Machine-learning estimates, not calculations

Compound  Symmetry  Case  Functional  Remark  Result
monoclinic zirconia  P2₁/c  Li_Zr-Ga_Zr pair  ML-predicted DFT-HSE06  shallow levels aren't counted  (0/+) level relative to the valence band maximum 0.63 eV
α-quartz silica  -  Cuᵢ-I_O pair  surrogate DFT-HSE06  -  complex binding energy (isolated defects minus complex) for I_O (q = +1) + Cuᵢ (q = +2) → (I_O–Cuᵢ) (q = +3) -1.2 eV
CuAu-I ordered GaInAs₂  P4̄m2  Mnᵢ-Na_Ga pair, ordered alloy  estimated DFT-HSE06  -  complex binding energy (isolated defects minus complex) for Na_Ga (q = -1) + Mnᵢ (q = +2) → (Na_Ga–Mnᵢ) (q = +1) 1.43 eV
3C-silicon carbide  F4̄3m  V_Si-Se_Si pair  estimated DFT-HSE06  shallow levels aren't counted  (+/2+) level relative to the valence band maximum 0.12 eV
aluminum nitride  -  Liᵢ-Hf_Al pair  surrogate DFT-HSE06  -  complex binding energy (isolated defects minus complex) for Hf_Al (q = 0) + Liᵢ (q = +1) → (Hf_Al–Liᵢ) (q = +1) 0.43 eV
monoclinic hafnium oxide  -  Cuᵢ-Nb_Hf pair  ML-estimated DFT-HSE06  -  complex binding energy (isolated defects minus complex) for Nb_Hf (q = -1) + Cuᵢ (q = +1) → (Nb_Hf–Cuᵢ) (q = 0) 0.75 eV
wurtzite GaN  P63mc  Br on N's site next to Ca on Ga's site  ML-estimated DFT-HSE06  -  complex binding energy (isolated defects minus complex) for neutral defects 3.37 eV
silicon  -  Mnᵢ-Crᵢ pair  ML-DFT-HSE06  shallow levels aren't counted  (+/2+) level relative to the valence band maximum 0.37 eV